Al2Cu2F12MgNi (P-31c, #163) | ML-r2SCAN+U | effective mass of a hole (m*h): 26.5 m₀
Cd2Fr2O3 (C2/m, #12) | ML-r2SCAN, without spin-orbit coupling, averaged at 300 K, over all directions | direction-averaged hole mass: 2.06 m₀
Sn2Sr5Te2 (Cmce, #64) | ML-r2SCAN+rVV10 | effective mass of a hole (m*h): 0.82 m₀
Cs2NaS4V (P2_1/m, #11) | ML-DFT (r2SCAN) | effective mass of a hole (m*h): 2.45 m₀
As3CdGa3Li3P3Zn2 (Pmm2, #25), carriers: both | ML-HSE06 with spin-orbit coupling where it matters, averaged at 300 K | average hole effective mass (HSE06): 0.299 m₀
Cl6K2Th (P2_1/c, #14) | ML-r2SCAN+rVV10 | effective mass of a hole (m*h): 8.7 m₀
H12I2Sr7 (P-6, #174) | ML-DFT (r2SCAN) | effective mass of a hole (m*h): 3.7 m₀
Cs2Bi8Se13 (P21/m) | ML-r2SCAN+rVV10 | effective mass of a hole (m*h): 1.23 m₀
Cl6TlU (C2/c, #15) | ML-r2SCAN+rVV10 | effective mass of a hole (m*h): 20.1 m₀
Cl5InTl2 (I4mm, #107) | ML-r2SCAN+rVV10 | effective mass of a hole (m*h): 1.59 m₀
Cu14MgO22Si7 (C2, #5) | ML-DFT (r2SCAN) | effective mass of a hole (m*h): 10.3 m₀
BaNa2S4Sn (R3c, #161) | ML-DFT (r2SCAN) | effective mass of a hole (m*h): 1.67 m₀